Task: estimate the ML-r2SCAN result for Ag$_{2}$Ni$_{3}$Sb$_{2}$ (space group P$\bar{4}$m2).
Answer: size of the spin polarisation at Fermi level 3.8 %

Q: What does ML-r2SCAN give for Sr2In4Ga9Ir4Ru2 (space group P3m1)?
A: The resistivity times mean free path is 22.5 ×10⁻¹⁶ Ω m².

Q: What does ML-r2SCAN give for Ta$_{2}$SnBi (space group P$\bar{6}$m2)?
A: The permittivity at 633 nm (ε1) is 5.0.

Q: What does ML-r2SCAN give for Hf$_{4}$AlAs (space group P4/mcc)?
A: The interband ε2 (2 eV) is 19.1.

Q: What does ML-r2SCAN give for KNaSrO$_{2}$ (space group C2/m)?
A: The Poisson ratio is 0.311.

Task: estimate the ML-r²SCAN+U result for Sr$_{3}$CaCu$_{6}$Ag$_{2}$S$_{4}$F$_{32}$ (space group P2$_{1}$2$_{1}$2$_{1}$).
Answer: elastic constant (C33) 60 GPa

Q: What does ML-r²SCAN+rVV10 give for InSbH3Ru3Br3F12 (space group P-1)?
A: The volume is 14.9 Å³ per atom.

Q: What does ML-r2SCAN give for BiGaO$_{3}$ (space group P6$_{3}$/mmc)?
A: The transverse sound speed is 2.65 km/s.